Values estimated by a neural network for materials that may not exist

| Compound | Symmetry | Method | Remark | Result |
|---|---|---|---|---|
| Bi<sub>4</sub>GdEu<sub>3</sub>Br<sub>8</sub>O<sub>8</sub> | Cm | ML-r2SCAN+rVV10 shifted to the HSE06 gap | - | refractive index at long wavelengths 2.2 |
| Pd<sub>8</sub>Cu<sub>4</sub>Lu<sub>9</sub> | R-3 | ML-r²SCAN | - | states at the Fermi level 0.47 per eV per atom |
| Ag2BeSiSe2S2 | Fmm2, orthorhombic | ML-r²SCAN | - | strongest infrared line 475 cm-1 |
| AsTeO<sub>4</sub> | C2 | ML-r²SCAN | - | electron Frohlich coupling 3.3 |
| film of hexagonal NbN (10-11) on CaIr<sub>2</sub>P<sub>2</sub> (10-10) | - | ML-r2SCAN+rVV10 with HSE06 band edges | this method failed a lab check | hole barrier 0.2 eV |
| Au<sub>3</sub>Sc<sub>3</sub>YLaO<sub>12</sub> | Pmc2<sub>1</sub> | ML-r²SCAN | - | elastic constant (C44) 60 GPa |
| Al<sub>4</sub>CuZnO<sub>8</sub> | I4mm | ML-r2SCAN+U | - | distance to the next valence band of its spin 0.15 eV |
| CoZr<sub>8</sub> | I4/m | ML-r²SCAN | - | interband ε2 (0.75 eV) 67 |
| Pb<sub>6</sub>TeO<sub>6</sub>F<sub>6</sub> | R-3 | ML-r²SCAN | - | hole density of states mass 9 m_e |
| Hg<sub>6</sub>U<sub>3</sub>Hf<sub>3</sub>Gd<sub>2</sub> | I-42m | ML-r²SCAN | - | reflectance (550 nm) 54 % |
| film of TiGe<sub>2</sub> (010) on AlAs (110), coincidence cell 3 | - | ML-r2SCAN+rVV10 with HSE06 band edges | this method failed a lab check | hole barrier 1.2 eV |
| C<sub>10</sub>H<sub>18</sub>CdP<sub>4</sub>O<sub>8</sub> | C2/m | ML-r2SCAN + spin-orbit coupling | - | valence spin splitting coefficient α 0.000 eV Å |